Estimates, from a fitted model

For each compound: ML-estimated Hill shear modulus [GPa]; ML-estimated energy of formation [eV per atom]
Ca2ZnAs2 34.4 -1.04
Pd2AlSc 42.2 -0.94
W2AuTaO8 64 -2.12
InTi3CN 113 -1.13
Li3NaBaF6 30.9 -3.40
Ba3As1.99Se0.01 16.2 -1.24
Zr1.77Ni2Sn1.23 67 -0.65
Ti2SB 110 -1.25
Sn3Mo9Ir 87 -0.04
Sn2ZnCdAs4 29.0 -0.19
Ge2Co4O10 74 -1.56
SrTlAs3S6 13.3 -0.62
BW3 173 -0.18
GaTa3C (Pm-3m) 100 -0.49
CdCs4P5ClO15 (P4) 18.5 -2.46
Mg0.9Sr0.1F2 44.5 -3.92
Mg4La3As4 39.0 -1.03
Na0.968Ca0.032Cr0.968Mg0.032Si2O6 (C2/c) 76 -2.84
La6Pb2O11 38.3 -3.11
LuBr3 9.2 -2.12
Rb2SrBr4 7.4 -2.23
KH4ClO2 8.8 -1.30
FeYSi4 89 -0.48
SiNiO3 79 -2.38
Zr1.86Ni2Sn1.14 68 -0.66
Sc2As4Se9 17.8 -0.71
Ni12.75Co4.25O18 83 -1.29
V2BeO4 91 -2.71
Cu8Si0.6Ge0.4Se6 23.8 -0.25
Al0.6Ni3.4 (Pm-3m) 78 -0.27
XeBr2 (I4/mmm) 4.77 -0.09
Mg2YGe2 40.5 -0.58